Machine-learning estimates, not calculations

formula & system & theory & remark & transition level above valence band (+5/+3) [eV] \\
\hline
Hf0.5Zr0.5O2 in hafnia's polar orthorhombic form, with Hf and Zr in alternate (001) planes & complex of a C atom occupying an O site and Li in place of one Zr atom & ML-predicted HSE06 & shallow levels aren't counted & 1.13 \\